ML-r²SCAN+rVV10 on a learned potential's paths gives Sn migration by the vacancy mechanism in BiSnBS4 (P21) (charge: 2, path: the easiest) a migration barrier E<sub>m</sub> of 1.04 eV.

ML-r²SCAN on a learned potential's paths gives copper diffusion via vacancies in copper indium disulfide (CuInS<sub>2</sub>) (P-4m2) (ion charge: 1, path: the easiest) a migration barrier E<sub>m</sub> of 1.21 eV.